Machine-learning estimates for real and hypothetical materials:

formula	space group	functional	n-type DOS effective mass [m_0]
RbSr8VPd4O19	I41/a, no. 88	ML-r2SCAN meta-GGA	4.2
RhSb3S6	P21/m, no. 11	ML-r2SCAN+rVV10	1.48
sodium tin uranium sulfide Na3Sn2US6	Pbam, no. 55	ML-r2SCAN meta-GGA	9.8
lithium holmium yttrium telluride Li2HoYTe4	P-3m1, no. 164	ML-r2SCAN meta-GGA	1.09
strontium titanium oxide Sr2Ti6O13	C2/m, no. 12	ML-r2SCAN+U	6.8
InSbO4 (indium antimonate)	I41/a, no. 88	ML-r2SCAN meta-GGA	0.182
cesium indium vanadium chloride CsInVCl6	P312, no. 149	ML-r2SCAN+U+rVV10	0.76
C19H16ClRh	C2, no. 5	ML-r2SCAN+rVV10	8.3
La2WO4(SiO3)2	P21/c, no. 14	ML-r2SCAN+rVV10	8.2
calcium vanadium gallium oxide Ca2VGaO6	P212121, no. 19	ML-r2SCAN+U	6.3
Mg2FCl3	R-3m, no. 166	ML-r2SCAN+rVV10	0.40
lanthanum indium sulfide La3InS6	Cmc21, no. 36	ML-r2SCAN+rVV10	2.31
magnesium zinc oxide Mg3ZnO4	P63/mmc, no. 194	ML-r2SCAN+rVV10	0.40
chalcopyrite-ordered Ga2SbAs	-	ML-r2SCAN+rVV10	0.052
rubidium sodium copper oxide Rb4NaCuO3	Immm, no. 71	ML-r2SCAN+rVV10	0.74
CaY6V2As2O20	P-1, no. 2	ML-r2SCAN meta-GGA	9.9